# Approximate values from a learned model (not first-principles results)

Ba7SrSc8Mn16S40 (Cmcm, No. 63) by ML-DFT-r2SCAN -> intraband plasma frequency 0.66 eV